Estimates for ideal, clean interfaces

Fm-3m CoSi2(111) on P-3m1 ZrSe2(0001) / ML-estimated r²SCAN+rVV10 (remark: this method failed a lab check: work of separation) / ideal work of separation (W_sep) 0.61 J/m^2